To the reader: each result here is what a machine-learned model estimates the named functional would give, not a calculation or measurement. Some random noise has been added.

When the vacancy–Co complex (V_{As}–Co_{Ga}) in GaAs is treated with ML-estimated HSE06, the pairing energy for neutral pair from neutral constituents (> 0 is attractive) is about 1.0 eV.
Result for La on Zr's site next to interstitial N in ZrSiO4 (I41/amd), ML-estimated HSE06 level, binding energy Eb for neutral defects (isolated defects minus complex): 1.2 eV.
Method: ML-estimated HSE06; property: binding energy (positive if they attract) (between neutral defects); structure: a vacancy of Te next to Be on Cd's site in zinc-blende CdTe (F-43m); value: 0.4 eV.
The entry for a defect pair of platinum at an interstitial site and nitrogen at an interstitial site in CaF₂ (Fm-3m) records the ML-estimated HSE06 binding energy of the complex for neutral defects (positive means attraction) as 6.6 eV.
Modelling N_i–Sr_Y in C-type Y2O3 with ML-estimated HSE06, one finds that the binding energy (neutral defects, isolated defects minus complex) is 1.19 eV.
With exchange and correlation described by ML-estimated HSE06, the binding energy (positive if they attract) (between neutral defects) for a pair made of substitutional Ga on the Zn site and substitutional vanadium on the Zn site in wurtzite ZnO is 0.5 eV.
For vanadium on La's site next to interstitial Cl in rhombohedral LaAlO3 (R-3c), the complex binding energy for neutral pair from neutral constituents (isolated defects minus complex) at the ML-estimated HSE06 level of theory is about 6.96 eV.
Entry for a nearest-neighbor Agᵢ–F_{O} pair in monoclinic zirconium dioxide (P2₁/c): ML-estimated HSE06 binding energy Eb (energy cost of separating the pair) for neutral defects = 0.25 eV.
System: the Al_Sn–Coᵢ pair in α-tin(II) oxide; functional: ML-estimated HSE06; binding energy (positive if bound) for neutral pair from neutral constituents: about 0.92 eV.
For chromium at an interstitial site neighboring zinc at an interstitial site in hafnium zirconate (Pc, alloy with ordered site occupancy), the ML-estimated HSE06 association energy (neutral pair from neutral constituents, energy released on pairing) is 0.37 eV.
Method: ML-estimated HSE06; property: neutral binding energy (referenced to the two isolated neutral defects, positive if pairing is favoured); structure: C substituting for Se in the first coordination shell of a single Ta adatom in ML MoSe2; value: about 1.6 eV.
Method: ML-estimated HSE06; property: binding energy of the complex (neutral defects, positive if bound); structure: a defect pair of an interstitial Pt atom and Ti at the La position in hexagonal lanthanum(III) oxide (P-3m1); value: 1.8 eV.
The complex binding energy (neutral pair from neutral constituents, > 0 is attractive) that ML-estimated HSE06 assigns to the tungsten-fluorine pair (WB–FN) in zinc-blende boron nitride is 0.68 eV.
System: substitutional phosphorus on the silicon site next to substitutional phosphorus on the silicon site (P_Si–P_Si) in quartz (SiO2) (P3221, No. 154); functional: ML-estimated HSE06; binding energy (> 0 is attractive) for neutral defects: 1.7 eV.
With the ML-estimated HSE06 functional, the pairwise binding energy for ML WS2 containing the O adatom and an added Hf atom on top of the layer as nearest neighbours (remark: all defects neutral) works out to 3.7 eV.
